Estimated by a model fitted to DFT

Crystal, Symmetry, System, Functional, Migration barrier [eV]
rutile titania, "P42/mnm, No. 136", "migration of the Y_Ti–V_Ti pair, q = -5", ML-estimated HSE06 hybrid DFT, 2.05
β-gallium(III) oxide, "C2/m, No. 12", "migration of the B interstitial, q = -1", estimated HSE06 hybrid DFT, 1.6
4H-silicon carbide, "P63mc, No. 186", "migration of the He interstitial, q = +2", ML-estimated r2SCAN meta-GGA, 1.96
tetragonal STO, "I4/mcm, No. 140", "migration of the I interstitial, q = +3", ML-r2SCAN meta-GGA, 1.53
wurtzite beryllia, "P63mc, No. 186", "migration of the Ga interstitial, q = +3", surrogate r2SCAN meta-GGA, 1.51
zinc-blende gallium(III) phosphide, "F-43m, No. 216", "migration of the Sb interstitial, q = -1", estimated HSE06 hybrid DFT, 0.93
zinc-blende ZnTe, "F-43m, No. 216", "migration of the N interstitial, q = -3", ML-r2SCAN meta-GGA, 1.32
WC-type tantalum mononitride, "P-6m2, No. 187", migration of the As_Ta–V_Ta pair, ML-r2SCAN meta-GGA, 3.21
WSe2, P63/mmc, "Hf migration by the interstitial mechanism, bulk 2H, charge +2", surrogate HSE06 hybrid DFT, 1.79
zinc-blende ZnSe, "F-43m, No. 216", "migration of the P interstitial, q = +1", surrogate r2SCAN meta-GGA, 0.73
rhombohedral LAO, "R-3c, No. 167", "migration of the W interstitial, q = +6", ML-estimated r2SCAN meta-GGA, 3.69
fluorite-type calcium fluoride, "Fm-3m, No. 225", "migration of the In interstitial, q = +1", ML-HSE06 hybrid DFT, 1.15